Surrogate-model predictions

| compound | method | remark | ideal work of separation [J/m²] |
|---|---|---|---|
| fcc Al(100)/monoclinic TaSb$_2$(20-1) | ML-estimated r2SCAN+rVV10 | - | 1.5 |
| α-MoGe$_2$(001)/tetragonal TiAl(101) | ML-estimated r2SCAN+rVV10 | - | 3.4 |
| orthorhombic Ru$_5$Si$_3$(110)/hexagonal Zn(0001) | ML-estimated r2SCAN+rVV10 | - | 3.1 |
| tetragonal CuAl$_2$(101)/cubic MgAl$_2$O$_4$(110) | ML-estimated r2SCAN+rVV10 | this method failed a lab check: work of separation | 1.3 |
| Pm-3m YMg(110) on Fm-3m RbCl(110) | ML-estimated r2SCAN+rVV10 | this method failed a lab check: work of separation | 0.4 |
| orthorhombic perovskite NaMgF$_3$(001)/cubic La$_2$Hf$_2$O$_7$(110) | ML-estimated r2SCAN+rVV10 | - | 0.8 |
| tetragonal HfSiS(001)/C49 ZrSi$_2$(010) | ML-estimated r2SCAN+rVV10 | - | 2.4 |
| cubic ZrRh$_3$(111)/hexagonal Ta$_2$AlC(0001) | ML-estimated r2SCAN+rVV10 | - | 5.6 |